Within ML-r2SCAN+rVV10, K2Ti2S5 in C2/c (T/K = 300) is found to have a phonon thermal conductivity of the isotopically pure crystal of 0.89 W/mK.